Output of a DFT surrogate for known or invented materials (not first-principles results).

Within ML-hybrid DFT (HSE06), Ti3Tc4Te3O20 in P4/ncc is found to have an optical permittivity ε<sub>opt</sub> of 5.70.

Within ML-hybrid DFT (HSE06), Na3AgTa2Nb2O12 in Pn-3 is found to have an optical permittivity ε<sub>opt</sub> of 4.85.

Within ML-hybrid DFT (HSE06), monoclinic MgVP<sub>4</sub>O<sub>12</sub> in No. 15 is found to have an optical permittivity ε<sub>opt</sub> of 2.52.

Within ML-DFT (r2SCAN), orthorhombic SrGe<sub>2</sub>O<sub>5</sub> in No. 55 is found to have an optical dielectric constant calculated with r2SCAN of 3.65.